Estimates for ideal, clean interfaces

crystal & method & remark & result \\
\hline
cubic LaNi$_{2}$ (100)/orthorhombic Ca$_{2}$SiO$_{4}$ (100) interface & ML-r2SCAN+rVV10 & this method failed a lab check: work of separation & separation work 1.31 J/m^2 \\
hexagonal MoC (10$\bar{1}$0)/hexagonal TaB$_{2}$ (0001) interface & ML-r2SCAN+rVV10 & - & separation work 6 J/m^2 \\
CuZn(110) on YVO4(100) (zircon structure) & ML-r2SCAN+rVV10 & this method failed a lab check: a work of adhesion's change between two substrates & ideal work of separation (W$_{sep}$) 0.57 J/m^2 \\
Li (110) bonded to ZrSi (210) & ML-r2SCAN+rVV10 & this method has passed no lab check, and failed one on pairs that react & ideal work of separation (W$_{sep}$) 1.67 J/m^2 \\
cubic SrPd$_{2}$ (111)/cubic SrHg (110) interface & ML-r2SCAN+rVV10 & - & separation work 1.46 J/m^2 \\
Pm-3m ScPd3(110) on F-43m InSb(100) & ML-r2SCAN+rVV10 & this method failed a lab check: work of separation & separation work 2.36 J/m^2 \\
TiAl(101) on Mo2C(101) (ζ-Fe2N structure) & ML-r2SCAN+rVV10 & this method has passed no lab check, and failed one on pairs that react & ideal work of separation (W$_{sep}$) 4.27 J/m^2 \\
hexagonal Sc$_{5}$Ge$_{3}$ (10$\bar{1}$0)/cubic LaMg (110) interface & ML-r2SCAN+rVV10 & - & separation work 2.08 J/m^2 \\
TiSi$_{2}$ (010) (Cmcm)/cubic Cu$_{3}$TaSe$_{4}$ (100) interface & ML-r2SCAN+rVV10 & this method failed a lab check: work of separation & separation work 1.41 J/m^2 \\
cubic Ta$_{3}$Al$_{2}$C (100)/tetragonal Ba$_{2}$HfS$_{4}$ (001) interface & ML-r2SCAN+rVV10 & this method failed a lab check: work of separation & separation work 1.7 J/m^2 \\
tetragonal WSi$_{2}$ (110)/cubic VIr$_{3}$ (111) interface & ML-r2SCAN+rVV10 & - & separation work 5.24 J/m^2 \\
cubic Cu (111)/orthorhombic ScAlN$_{2}$ (010) [wurtzite (10-10)] interface & ML-r2SCAN+rVV10 & this method failed a lab check: work of separation & separation work 1.97 J/m^2 \\
Cmcm ZrSi(010) on Fd-3m MgAl2O4(100) & ML-r2SCAN+rVV10 & this method failed a lab check: work of separation & separation work 1.38 J/m^2 \\
orthorhombic InVO$_{4}$ (010)/rhombohedral KLaO$_{2}$ (0001) interface & ML-r2SCAN+rVV10 & - & separation work 0.68 J/m^2 \\
cubic FeNi$_{3}$ (100)/orthorhombic Ag$_{2}$SiO$_{3}$ (001) interface & ML-r2SCAN+rVV10 & this method failed a lab check: work of separation & separation work 1.9 J/m^2 \\
cubic Au (111)/tetragonal Ga$_{2}$Te$_{5}$ (121) interface & ML-r2SCAN+rVV10 & this method failed a lab check: work of separation & separation work 0.98 J/m^2 \\
orthorhombic Pd$_{3}$B (001)/rhombohedral AgScO$_{2}$ (0001) interface & ML-r2SCAN+rVV10 & this method failed a lab check: work of separation & separation work 1.99 J/m^2 \\
cubic LaMg$_{3}$ (110)/orthorhombic CaTiO$_{3}$ (100) interface & ML-r2SCAN+rVV10 & this method failed a lab check: work of separation & separation work 1.84 J/m^2 \\
hexagonal YCu$_{5}$ (10$\bar{1}$0)/rhombohedral PdCoO$_{2}$ (01$\bar{1}$2) interface & ML-r2SCAN+rVV10 & - & separation work 2.95 J/m^2 \\
cubic Ti$_{2}$C (100)/cubic LaS (100) interface & ML-r2SCAN+rVV10 & - & separation work 1.61 J/m^2 \\
tetragonal Mo$_{5}$Ge$_{3}$ (110)/cubic HoRh (111) interface & ML-r2SCAN+rVV10 & - & separation work 3.65 J/m^2 \\
tetragonal ZnGeAs$_{2}$ (110)/monoclinic Cu$_{2}$GeSe$_{3}$ (010) interface & ML-r2SCAN+rVV10 & - & separation work 1.44 J/m^2 \\
Pm-3m Sc3InN(111) on Fm-3m RbCl(100) & ML-r2SCAN+rVV10 & this method failed a lab check: work of separation & separation work 0.72 J/m^2 \\
Pa-3 CuS2(100) on Fm-3m TbTe(100) & ML-r2SCAN+rVV10 & - & separation work 1.45 J/m^2 \\
tetragonal Ti$_{2}$N (110)/orthorhombic La$_{3}$TaO$_{7}$ (110) interface & ML-r2SCAN+rVV10 & this method failed a lab check: work of separation & separation work 2.54 J/m^2 \\
cubic RuSe$_{2}$ (100)/orthorhombic RuP$_{2}$ (101) interface & ML-r2SCAN+rVV10 & - & separation work 2.61 J/m^2 \\
P63/mmc PdTe(10-10) on Fm-3m Au(100) & ML-r2SCAN+rVV10 & - & separation work 1.61 J/m^2 \\
Fe (110) bonded to TiSi (001) & ML-r2SCAN+rVV10 & this method has passed no lab check, and failed one on pairs that react & ideal work of separation (W$_{sep}$) 3.95 J/m^2 \\
orthorhombic CaAg (001)/cubic ScAl$_{3}$ (110) interface & ML-r2SCAN+rVV10 & - & separation work 1.86 J/m^2 \\
tetragonal WSi$_{2}$ (101)/cubic K$_{2}$Se (110) interface & ML-r2SCAN+rVV10 & this method failed a lab check: work of separation & separation work 0.75 J/m^2 \\
Pm-3m FeNi3(100) on Fm-3m NaI(100) & ML-r2SCAN+rVV10 & this method failed a lab check: work of separation & separation work 0.66 J/m^2 \\
cubic TbAs (100)/rhombohedral RbTmS$_{2}$ (0001) interface & ML-r2SCAN+rVV10 & this method failed a lab check: work of separation & separation work 0.25 J/m^2 \\